Estimated by a model fitted to DFT

the V(110) (Im-3m)/TiNiSn(110) (F-43m) interface was studied in ML-r2SCAN+rVV10 (remark: this method failed a lab check: work of separation), where its work of separation equals 4.5 J/m². P4/mmm PdHg(101) on Fm-3m Ag(110) was studied in ML-r2SCAN+rVV10, where its work of separation equals 2 J/m². Within ML-r2SCAN+rVV10, the ZrN(100) (Fm-3m)/LaTe(100) (Fm-3m) interface is found to have a work of separation of 1 J/m². the ScAlN₂(010) (Pmc2₁) [wurtzite (10-10)]/Ca₃BiN(100) (Pm-3m) interface was studied in ML-r2SCAN+rVV10, where its work of separation equals 1.9 J/m². the Tm(10-11) (P6₃/mmc)/CrSi₂(10-10) (P6₂22) interface was studied in ML-r2SCAN+rVV10 (remark: this method failed a lab check: work of separation), where its work of separation equals 3.7 J/m². Pm-3m TiRu(100) on Fd-3m YPt2(110) was studied in ML-r2SCAN+rVV10, where its work of separation equals 4.2 J/m². the Pd(111) (Fm-3m)/Ti₅Se₄(110) (I4/m) interface was studied in ML-r2SCAN+rVV10, where its work of separation equals 2.4 J/m². the YSi₂(10-11) (P6/mmm)/PaAs(100) (Fm-3m) interface was studied in ML-r2SCAN+rVV10, where its work of separation equals 1.4 J/m². the Ce(001)–fluorite-structured CoSi₂(110) interface was studied in ML-r2SCAN+rVV10 (remark: this method has passed no lab check, and failed one on pairs that react), where its work of separation equals 3.8 J/m². Within ML-r2SCAN+rVV10, I41md TaP(001) on Pnma BaI2(100) (remark: this method failed a lab check: work of separation) is found to have a work of separation of 1 J/m². the Co₂B(110) (I4/mcm)/Cu₂GeTe₃(121) (Imm2) interface was studied in ML-r2SCAN+rVV10, where its work of separation equals 2.9 J/m². the Ta₂C(01-11) (P-3m1)/TmAu(110) (Pm-3m) interface was studied in ML-r2SCAN+rVV10, where its work of separation equals 2.9 J/m². Pmmn CuTe(001) on Pm-3m ScRh3(100) was studied in ML-r2SCAN+rVV10, where its work of separation equals 2.2 J/m². the YSi(111) (Cmcm)/ZnAl₂O₄(110) (Fd-3m) interface was studied in ML-r2SCAN+rVV10 (remark: this method failed a lab check: work of separation), where its work of separation equals 1.7 J/m². Within ML-r2SCAN+rVV10, the Sr₂NBr(10-14) (R-3m)/Sc₂Te₃(001) (Fddd) interface is found to have a work of separation of 0.8 J/m². the YbHg(100) (Pm-3m)/Ru(0001) (P6₃/mmc) interface was studied in ML-r2SCAN+rVV10, where its work of separation equals 3 J/m². the ZrSi₂(010) (Cmcm)/Ta₂Se₃(10-1) (P2₁/m) interface was studied in ML-r2SCAN+rVV10, where its work of separation equals 1.8 J/m². the MgPd(110) (Pm-3m)/TaIr₃(111) (Pm-3m) interface was studied in ML-r2SCAN+rVV10, where its work of separation equals 3.5 J/m². Within ML-r2SCAN+rVV10, Cmc21 K2Se3(110) on P63mc ZnS(10-10) [4H polytype] is found to have a work of separation of 0.4 J/m². Within ML-r2SCAN+rVV10, P63/mcm Ta5N6(0001) on P-3m1 Ba5Nb4O15(0001) (remark: this method failed a lab check: work of separation) is found to have a work of separation of 2.4 J/m². the La(111) (Fm-3m)/YNiBi(110) (F-43m) interface was studied in ML-r2SCAN+rVV10 (remark: this method failed a lab check: work of separation), where its work of separation equals 2 J/m². Within ML-r2SCAN+rVV10, the Na₂S₅(011) (Pnma)/ZnS(110) (F-43m) interface is found to have a work of separation of 0.2 J/m². the Nb₅N₆(0001) (P6₃/mcm)/Mg₄Nb₂O₉(0001) (P-3c1) interface was studied in ML-r2SCAN+rVV10 (remark: this method failed a lab check: work of separation), where its work of separation equals 3.7 J/m². the Pd₁₆S₇(110) (I-43m)/Hf₂Te(001) (C2/m) interface was studied in ML-r2SCAN+rVV10, where its work of separation equals 2.3 J/m². Within ML-r2SCAN+rVV10, the Nb₆C₅(11-1) (C2/m)/Pb(111) (Fm-3m) interface is found to have a work of separation of 2.1 J/m². the HfGe₂(010) (Cmcm)/BaF₂(111) (Fm-3m) interface was studied in ML-r2SCAN+rVV10 (remark: this method failed a lab check: work of separation), where its work of separation equals 0.7 J/m². the HfSi₂(010) (Cmcm)/Ti₃AlC(100) (Pm-3m) interface was studied in ML-r2SCAN+rVV10, where its work of separation equals 3.7 J/m². Within ML-r2SCAN+rVV10, P4/mbm Nb3Si2(110) on C2/c Y2GeO5(20-1) (remark: this method failed a lab check: work of separation) is found to have a work of separation of 2.3 J/m². the NbAs(103) (I4₁md)/Co₂MnSi(110) (Fm-3m) interface was studied in ML-r2SCAN+rVV10, where its work of separation equals 2.6 J/m². Within ML-r2SCAN+rVV10, I4/mmm Hf3Te2(001) on P-421c Pd4Se(100) is found to have a work of separation of 1.5 J/m². P-3m1 Ta2C(0001) on Pm-3n Nb3Sn(110) was studied in ML-r2SCAN+rVV10, where its work of separation equals 4.7 J/m². Within ML-r2SCAN+rVV10, Pnma Ir2Si(001) on P-3m1 Ni2In3(0001) is found to have a work of separation of 3.1 J/m².